Estimated by a model fitted to DFT

{"formula": "β-Ga2O3", "case": "He on interstitial sites, q = 0", "xc": "estimated HSE06", "hopping barrier for long-range diffusion [eV]": 0.53}